Estimates, from a fitted model

For each compound: ML-estimated elastic constant C12 [GPa]; ML-estimated bulk modulus [GPa]; ML-estimated enthalpy of formation [eV per atom]; ML-estimated volume per atom [Å³/atom]; ML-estimated room-temperature thermal conductivity [W m⁻¹ K⁻¹]
Nb0.14Ir0.86 = 232, 330, -0.32, 14.48, 71
Mg₀.₉₇Fe₀.₀₃O = 97, 166, -3.06, 9.36, 20.5
MgCl₁.₅F₀.₅ = 26.4, 34.8, -2.59, 19.23, 4.11
CoAg₂Sn = 98, 115, 0.09, 16.34, 34.1
V₀.₃₅Ti₀.₆₅ = 97, 115, -0.01, 16.23, 14.4
Sr2PNCl2F4 = 22.1, 36.2, -2.94, 18.21, 0.89
AlSi = 51, 83, 0.00, 18.38, 23.2
Ge₂CCo₂Er = 100, 153, -0.44, 13.94, 11.3